ML estimates (not simulated directly):

With ML-r2SCAN+D3, we obtain for non-crystalline As22Sb15S63 (at.%) (remark: a learned potential made the glass) a predicted gap without tail states of 1.90 eV.
With ML-r2SCAN with HSE06's shift, we obtain for amorphous Ga93La7 oxide (remark: a learned potential made the glass; this method failed a lab check) a predicted Tauc gap of 3.64 eV.
Calculations on non-crystalline Al2O3–Nb2O5–ZrO2 (35.6 mol% Al2O3, 33.9 mol% Nb2O5, 30.5 mol% ZrO2) with ML-r2SCAN (remark: a learned potential made the glass) yield a static dielectric constant of 16.5.
Calculations on BaEu2Bi2 (space group P-3m1, no. 164) with ML-r2SCAN and r2SCAN+rVV10 yield a static permittivity of 15.6.
Calculations on NaCoInF6 (space group P-31c) with ML-r2SCAN+U yield a mean electron mass of 0.60 electron masses.
With ML-HSE06, we obtain for Mg7N9O16 (space group P-1) a predicted band gap of 2.08 eV.
Calculations on Al0.8125Ga0.1875P/In0.375Al0.625P on In0.0815Ga0.9185As(001) with ML-HSE06+SOC (remark: this method failed a lab check) yield an electron barrier from the first layer into the second of 0.25 eV.
Calculations on the (100) surface of Sc3Ge2 (space group P4/mbm) with ML-r2SCAN+rVV10 yield a work function of 3.50 eV.
Calculations on BiInS2(10-2) surface (space group C2/c, no. 15) with an ML model of the study of adsorption in HSE06 (starting from r2SCAN+rVV10's structures) yield an adsorption energy of O by HSE06 of 1.27 eV.
With an ML model of a dielectric-dependent hybrid+SOC, we obtain for the SrHfxSn1−xO3 (x = 0.5)/SrSnO3 interface on SrHf0.5Ti0.5O3(001) (remark: this method failed a lab check) an electron barrier from the first layer into the second of -2.59 eV.
With ML-r2SCAN, we obtain for Li2TmPd2 (space group I4/mmm, no. 139) a plasma frequency of 4.91 eV.
Calculations on the In0.1875Al0.0625Ga0.75As/In0.0625Al0.9375As0.9375P0.0625 interface on GaP0.75Sb0.25(001) with ML-HSE06+SOC (remark: this method failed a lab check) yield an electron barrier from the first layer into the second of 0.12 eV.